ML estimates for real and hypothetical materials (not first-principles results):

We ran ML-r2SCAN+U on AgNiF3 (R-3c) and found that its hole mass is 8 m_e.

We ran ML-r2SCAN+U on Ba₂Ge₃O₁₀ (C2/m) and found that its hole mass is 6 m_e.

When Rb₃CdH₅ (Ama2) is calculated with ML-DFT-r2SCAN, the hole mass is 1.8 m_e.

We ran ML-r2SCAN+rVV10 on Li2TiCl6 (R-3) and found that its hole mass is 2.0 m_e.

We ran ML-DFT-r2SCAN on K₃RbZrSnF₁₀ (Cmc2₁) and found that its hole mass is 10 m_e.

When C₁₂H₃₀Cl₃CoN₆ (R3̄) is calculated with ML-r2SCAN+rVV10, the hole mass is 27 m_e.

When RbLu₂In₂AsF₁₆ (P2₁) is calculated with ML-DFT-r2SCAN, the hole mass is 12 m_e.

When K₂SeO₃ (P3̄) is calculated with ML-r2SCAN+rVV10, the hole mass is 4 m_e.

When C₄H₁₂F₄N₂Pt (Cmce) is calculated with ML-r2SCAN+rVV10, the hole mass is 4 m_e.

When CdAlGeAs₃ (Pc) is calculated with ML-r2SCAN+rVV10, the hole mass is 0.4 m_e.

When NiV2O6 (Amm2) is calculated with ML-DFT-r2SCAN, the hole mass is 5 m_e.

We ran ML-r2SCAN+U on Cd2Ru3O8 (P-1) and found that its hole mass is 4 m_e.

When SiSe₄ (P2/m) is calculated with ML-r2SCAN+rVV10, the hole mass is 1.1 m_e.

We ran ML-r2SCAN+rVV10 on MgScInTe3 (Cmcm) and found that its hole mass is 0.5 m_e.

When Na3Ba3BiAs2 (P-62m) is calculated with ML-r2SCAN+rVV10, the hole mass is 0.4 m_e.

We ran ML-r2SCAN+U on NaMnTiO4 (C2) and found that its hole mass is 4 m_e.

We ran ML-r2SCAN+rVV10 on GaAlTe₅ (Cm) and found that its hole mass is 0.5 m_e.

When CuZnF₄ (P6₃22) is calculated with ML-DFT-r2SCAN, the hole mass is 14 m_e.

When Li₅AlH₈ (Cmmm) is calculated with ML-DFT-r2SCAN, the hole mass is 1.2 m_e.

When Rb₃NaAg₂H₆ (P3̄m1) is calculated with ML-DFT-r2SCAN, the hole mass is 1.5 m_e.

We ran ML-DFT-r2SCAN on PdGaCrO6 (P42nm) and found that its hole mass is 2.7 m_e.

We ran ML-r2SCAN+rVV10 on KTl₃PdI₆Cl₂ (Pmm2) and found that its hole mass is 0.7 m_e.

We ran ML-r2SCAN+rVV10 on Ba₂ZnBiSb (Cmc2₁) and found that its hole mass is 0.31 m_e.

We ran ML-DFT-r2SCAN on MgMnSe2 (R-3m) and found that its hole mass is 0.8 m_e.